amorphous Ta56As24Al20 oxide by an ML model of a learned potential -> density 5.34 g/cm³
amorphous Ta60Si32Al8 oxynitride with 17% N by an ML model of a learned potential -> density 5.43 g/cm³
amorphous P32S68 by an ML model of a learned potential -> density 2.28 g/cm³
amorphous S83Mg17 oxynitride with 23% N by an ML model of a learned potential -> density 3.06 g/cm³
amorphous Sr0.57Si0.43OxNy (N/(N+O) = 0.28) by an ML model of a learned potential -> density 3.87 g/cm³
amorphous As28Ge12S4Se56 by an ML model of a learned potential -> density 4.05 g/cm³
amorphous Ga25Se35Te40 by an ML model of a learned potential -> density 5.04 g/cm³
amorphous Si82Ta11La7 oxide by an ML model of a learned potential -> density 2.99 g/cm³